1. Fe1 Pd2 Y2 (space group Immm, orthorhombic): ML-r2SCAN mean sound speed 2.16 km/s
2. C2 Ga2 La3 Y3 (space group C2/m, monoclinic): ML-r2SCAN mean sound speed 2.73 km/s
3. Cl18 Mo6 Rb2 V1 (space group R-3, rhombohedral): ML-r²SCAN+U mean sound speed 1.95 km/s
4. Ca2Pd3AuAl4 (space group P-4m2): ML-r2SCAN mean sound speed 1.96 km/s
5. Zn4CaMoCu4Ga2O14 (space group C2): ML-r2SCAN mean sound speed 3.23 km/s
6. RbZnCl3 (space group Cmcm): ML-r2SCAN mean sound speed 1.86 km/s
7. ScZn2In (space group Cmcm): ML-r2SCAN mean sound speed 2.81 km/s
8. Y2Al4Ni9Ir25Au3 (space group P-4m2): ML-r2SCAN mean sound speed 2.89 km/s
9. Ca4 Nb1 V1 (space group Cmmm, orthorhombic): ML-r2SCAN mean sound speed 2.74 km/s
10. Au4 Ca2 Rh1 (space group Immm, orthorhombic): ML-r2SCAN mean sound speed 1.82 km/s
11. Ni4 Ru1 Sc5 (space group P4/mmm, tetragonal): ML-r2SCAN mean sound speed 3.34 km/s
12. Co1 Mg1 O6 Si2 (space group C2/c, monoclinic): ML-r2SCAN mean sound speed 4.88 km/s